Predictions of a model fitted to DFT for real and hypothetical materials (not first-principles results):

At the ML-r2SCAN+rVV10 level, the (100) surface of Pr3CoC4 in C2/m shows a WF of 2.78 eV.
According to ML-r2SCAN+rVV10 with HSE06 band edges, monoclinic As2Te3(001) grown on tetragonal CdSnP2(110) has a VBM of the film relative to the substrate of 0.44 eV.
At the ML-r2SCAN meta-GGA level, a (101) slab of NiCoSr in Imma, #74 shows a WF of 2.24 eV.
According to an ML model of a dielectric-dependent hybrid + SOC, β-Al0.5Ga1.5O3/β-Al0.5In0.5GaO3 on β-Al1.25Ga0.75O3(−201) (remark: this method failed a lab check) has a VBM of the first layer relative to the second layer of -0.51 eV.
At the ML-r2SCAN meta-GGA level, CoTc/a-SiO2 (remark: a learned potential made the glass; this method failed a lab check) shows an effective work function of 4.28 eV.
At the ML-r2SCAN+rVV10 level, amorphous Se65Ge22Sb13 (remark: a learned potential made the glass) shows a Young's modulus of 16.1 GPa.
At the ML-r2SCAN+rVV10 with HSE06 band edges level, the In(101)/MoSSe monolayer (S side down) contact (remark: this method failed a lab check) shows a barrier height Φ_Bn of 0.18 eV.
At the ML-r2SCAN, quasi-harmonic to first order level, Al2Ca4Se2O5 in P3, #143 shows a direction-averaged linear expansion coefficient α_L(300 K) computed with the r2SCAN functional of 11.1 ppm/°C.